Calculated results with some random noise added

Calculations on Si-vacancy-assisted migration of Si-site Te in 4H-silicon carbide (q=-2) with approximate r²SCAN yield a migration barrier (within the (0 0 1) plane) of 4.49 eV.
Calculations on H_i–W_Hf in monoclinic hafnia with approximate HSE06 yield a transition level below conduction band (+1/0) of 1.76 eV.